Machine-learning estimates, not calculations

compound, functional, remark, work of separation [J/m²]
B6O(01-12) (R-3m)/Sr3BiN(100) (Pm-3m) junction, ML-estimated r²SCAN+rVV10, -, 2.01
NiGe(001) (Pnma)/PrN(100) (Fm-3m) junction, ML-estimated r²SCAN+rVV10, this method failed a lab check: work of separation, 1.45
Fm-3m CdF2(110) on C2/c GdNbO4(010), ML-estimated r²SCAN+rVV10, -, 1.01
Pnma Ir3Si4(100) on P42/mnm SnO2(101), ML-estimated r²SCAN+rVV10, this method failed a lab check: work of separation, 3.13
Ti2O(0001) (P-3m1)/Ni3N(0001) (P6_322) junction, ML-estimated r²SCAN+rVV10, -, 6.35
AlTi4N3(0001) (P6_3/mmc)/SrWO4(001) (I4_1/a) junction, ML-estimated r²SCAN+rVV10, this method failed a lab check: work of separation, 2.08
Co2MnGe(100) (Fm-3m)/Ru(0001) (P6_3/mmc) junction, ML-estimated r²SCAN+rVV10, -, 4.9
ZrSi(001) (Cmcm)/Al(111) (Fm-3m) junction, ML-estimated r²SCAN+rVV10, -, 2.44
Ru5Si3(110) (Pbam)/Zr5Si3(10-10) (P6_3/mcm) junction, ML-estimated r²SCAN+rVV10, -, 4.54
RhSi(100) (P2_13)/KH(100) (Fm-3m) junction, ML-estimated r²SCAN+rVV10, this method failed a lab check: work of separation, 1.13
NdRhO3(100) (Pnma)/CaTiO3(001) (Pnma) junction, ML-estimated r²SCAN+rVV10, -, 2.81
Zn2SnO4(100) (Imma) [spinel (110)]/YNiBi(110) (F-43m) junction, ML-estimated r²SCAN+rVV10, -, 2.03